Formula & Symmetry & Theory & Result \\
\hline
Sr2Ir2Ga & Fdd2 & ML-DFT (r2SCAN) & permittivity at 633 nm (ε2) 15 \\
MgAgZn4 & F-43m & ML-DFT (r2SCAN) & interband ε2 (5 eV) 2.7 \\
CsInCl4 & I-4m2 & ML-DFT (r2SCAN) & birefringence 0.01 \\
Y2RuSi2 & C2/m & ML-DFT (r2SCAN) & interband ε2 (3 eV) 13 \\
Pt2Au7Sn & P-4m2 & ML-DFT (r2SCAN) & highest plasma frequency 5.9 eV \\
Sc3F3Ga2 & Cmcm & ML-DFT (r2SCAN) & interband ε2 (0.5 eV) 14 \\
K3RbPo2O4 & P3 & ML-DFT (r2SCAN) & density 4.7 g/cm³ \\
ZrV(PO4)3 & R3c & ML-r2SCAN + SOC & r2SCAN gap with the coupling 1.6 eV \\